{"compound": "Cs3NaTh2S6", "space_group": "C2/m", "method": "ML-r²SCAN+rVV10", "distance to the next valence band [eV]": 0.002}
{"compound": "trigonal InCO₂", "space_group": "P3̄, #147", "method": "ML-r²SCAN", "distance to the next valence band [eV]": 0.837}